Estimated by a model fitted to DFT

crystal  method  remark  work of separation W_sep [J/m²]
P63/mmc PtSn(10-10) on P21/c XeF4(10-2)  estimated r2SCAN+rVV10  this method failed a lab check: work of separation  3.56
TlBr(110) [Pm-3m] covered by YScO3(001) [Pnma]  estimated r2SCAN+rVV10  -  0.97
ZnO(11-20) [P63mc] covered by Zr(0001) [P63/mmc]  estimated r2SCAN+rVV10  this method failed a lab check: work of separation  3.35
Fd-3m LaRh2(110) on P21/m HfSe3(001)  estimated r2SCAN+rVV10  this method failed a lab check: work of separation  1.96
YTaO4(001) [P2/c] covered by TmMg(100) [Pm-3m]  estimated r2SCAN+rVV10  this method failed a lab check: work of separation  2.24
Sn(100) on Ta2Si(112) (CuAl2 structure)  estimated r2SCAN+rVV10  this method has passed no lab check, and failed one on pairs that react  2.37
Bi(0001)/Sr-terminated cubic perovskite-structured SrVO3(001) interface  estimated r2SCAN+rVV10  this method has passed no lab check, and failed one on pairs that react  0.56
Al(111) [Fm-3m] covered by ZrW2(110) [Fd-3m]  estimated r2SCAN+rVV10  -  4.26
Fm-3m Ag(100) on P63/mmc NiSb(0001)  estimated r2SCAN+rVV10  -  2.39
Ca(001) on RhSi(001) (FeSi structure)  estimated r2SCAN+rVV10  this method has passed no lab check, and failed one on pairs that react  2.44
ZrRh3(111) [Pm-3m] covered by V3Sb(110) [Pm-3n]  estimated r2SCAN+rVV10  -  5.02
P63/mmc Co(0001) on C2/c BiVO4(11-1)  estimated r2SCAN+rVV10  this method failed a lab check: work of separation  1.15
CaCO3(10-14) [R-3c] covered by NaBiO3(0001) [R-3]  estimated r2SCAN+rVV10  -  0.55
HfO2(010) [Pbca] covered by ZrSiSe(001) [P4/nmm]  estimated r2SCAN+rVV10  this method failed a lab check: work of separation  1.11
KAuO2(011) [Pmmm] covered by SnTe(100) [Fm-3m]  estimated r2SCAN+rVV10  -  0.45
Mo3Ga(111) [Pm-3n] covered by Ho(10-11) [P63/mmc]  estimated r2SCAN+rVV10  -  3.79
Ni(100) [Fm-3m] covered by Co2B(101) [I4/mcm]  estimated r2SCAN+rVV10  -  4.29
ZrB2(0001) [P6/mmm] covered by Pd3Sn(111) [Pm-3m]  estimated r2SCAN+rVV10  -  4.25
CuAl(10-1) [C2/m] covered by CoSn2(101) [I4/mcm]  estimated r2SCAN+rVV10  -  1.93
TaRuSb(110) [F-43m] covered by K2Pt(110) [Fm-3m]  estimated r2SCAN+rVV10  -  1.68
Si2N2O(110) [Cmc21] covered by TaN(10-10) [P-62m]  estimated r2SCAN+rVV10  this method failed a lab check: work of separation  2.97
Cu(111)/CuAl2-structured Ni2B(112) interface  estimated r2SCAN+rVV10  this method has passed no lab check, and failed one on pairs that react  3.56
ThN(100) [Fm-3m] covered by Pd(110) [Fm-3m]  estimated r2SCAN+rVV10  -  3.7
Pnma CoB(001) on I4/mcm Zr2Ni(110)  estimated r2SCAN+rVV10  -  5.1
SiC(110) [F-43m] covered by PrMg(110) [Pm-3m]  estimated r2SCAN+rVV10  this method failed a lab check: work of separation  3.1
GaN(110) [F-43m] covered by SrPd2(110) [Fd-3m]  estimated r2SCAN+rVV10  this method failed a lab check: work of separation  2.14
Y(0001) on Nb2O5(111) (B-type pentoxide structure)  estimated r2SCAN+rVV10  this method failed a lab check: a work of adhesion's change between two substrates  3.78
Rb2S3(110) [Cmc21] covered by TaIr3(100) [Pm-3m]  estimated r2SCAN+rVV10  this method failed a lab check: work of separation  1.96
P6/mmm SrPd5(10-10) on I41/amd TaBO4(110)  estimated r2SCAN+rVV10  this method failed a lab check: work of separation  1.5
SnO2(100) [P42/mnm] covered by ScNi2(100) [Fd-3m]  estimated r2SCAN+rVV10  this method failed a lab check: work of separation  3.91
P63/mmc AuSn(0001) on Fm-3m CaTe(100)  estimated r2SCAN+rVV10  this method failed a lab check: work of separation  0.89
Bi2SiO5(100) [Cmc21] covered by InPO4(011) [Cmcm]  estimated r2SCAN+rVV10  -  1.37